Machine-learning estimates, not calculations

zinc-blende ZnSe, +2 state of diffusing Pt interstitials | ML-r2SCAN | kinetic barrier to long-range diffusion: 0.78 eV
wurtzite ZnO, In atom at an interstitial site with charge +1 | surrogate HSE06 | long-range migration barrier: 0.68 eV
HfO2 (space group P21/c), carbon hopping via vacancies, monoclinic, on Hf's site, paired with a vacancy of Hf, charge -4 | surrogate HSE06 | migration energy: 4.12 eV
wurtzite AlN, interstitial Mg atoms with charge 0 | estimated r2SCAN | hopping barrier for long-range diffusion: 1.24 eV
diamond, Lu(C) diffusing via V(C) in charge state -2 | estimated r2SCAN | long-range migration barrier: 8.58 eV
SiC (space group F-43m), 0 state of Zr on interstitial sites, 3C | surrogate HSE06 | migration energy: 1.88 eV
Al2O3 (space group R-3c), interstitial P diffusion, corundum, charge +3 | ML-r2SCAN | migration enthalpy: 2.78 eV
ZnTe (space group F-43m), Si_i carrying total charge +2, zinc-blende | ML-HSE06 | migration barrier: 0.82 eV
Si (space group Fd-3m), diffusing Cr interstitials [+1], diamond-cubic | ML-estimated r2SCAN | diffusion barrier: 0.75 eV
zinc-blende GaSb, interstitial Ru with charge +2 | estimated HSE06 | migration barrier: 1.03 eV
MgO (space group Fm-3m), Sr on interstitial sites, q = +2, rock-salt | ML-estimated r2SCAN | migration energy: 1.93 eV
hafnon, HfSiO4, Nb atom at an interstitial site carrying total charge +3 | ML-estimated HSE06 | migration enthalpy: 0.67 eV
rutile TiO2, As atom at an interstitial site [+3] | ML-r2SCAN | migration barrier: 1.36 eV
AlAs, La_int in charge state +3, zinc-blende | surrogate r2SCAN | energy barrier for diffusion (excluding formation): 1.5 eV
zinc-blende ZnS, Y_Zn + V_Zn complex in charge state -1 | ML-predicted HSE06 | diffusion barrier: 1.59 eV
Cu2O, Au_int in the -1 charge state, cuprite | ML-estimated r2SCAN | migration enthalpy: 0.45 eV
bulk 2H-WSe2, mobile interstitial S in the 0 charge state | ML-HSE06 | long-range migration barrier: 1.12 eV
Ga2O3 (space group C2/m), mobile interstitial W, q = +3, β-phase | estimated r2SCAN | long-range migration barrier: 1.39 eV
orthorhombic YF3, Te_F bound to a nearest-neighbour F vacancy, q = 0 | ML-predicted HSE06 | migration enthalpy: 2.37 eV
GaAs, -1 state of F_As–V_As pair, zinc-blende | ML-estimated HSE06 | diffusion barrier: 2.52 eV
Si2N2O, Re interstitial [+1], orthorhombic | estimated r2SCAN | migration barrier: 0.84 eV
CdTe, F interstitial, q = -1, zinc-blende | surrogate r2SCAN | migration barrier: 0.87 eV
InGaZnO4 (space group P2/m), Nb atom at an interstitial site with charge +5, ordered crystalline | ML-predicted r2SCAN | hopping barrier for long-range diffusion: 1.69 eV
ZrO2, Pt atom at an interstitial site [+1], monoclinic | ML-predicted HSE06 | migration enthalpy: 2.82 eV
hexagonal La₂O₃, migration of the vanadium interstitial, neutral charge state | ML-HSE06 hybrid DFT | migration barrier: 1.22 eV
BAs, Cu interstitial carrying total charge 0, zinc-blende | ML-r2SCAN | activation energy for migration: 0.94 eV
germanium, Cd substituting Ge and migrating via a Ge vacancy carrying total charge -1 | surrogate HSE06 | migration energy: 1.07 eV
SnO (space group P4/nmm), interstitially diffusing S, q = -2, tetragonal | estimated HSE06 | energy barrier for diffusion (excluding formation): 0.46 eV
ZrSiO4 (space group I41/amd), mobile interstitial As with charge +1, zircon-type | surrogate r2SCAN | rate-limiting migration barrier: 0.64 eV
Si3N4 (space group P63/m), interstitial chromium diffusion, β-phase, charge +3 | ML-estimated HSE06 | migration barrier: 0.51 eV
In2O3, 0 state of Se_O bound to a nearest-neighbour O vacancy, bixbyite | surrogate HSE06 | long-range migration barrier: 3.08 eV
BN (space group F-43m), Pd migration by the interstitial mechanism, zinc-blende, charge +2 | estimated HSE06 | long-range migration barrier: 2.06 eV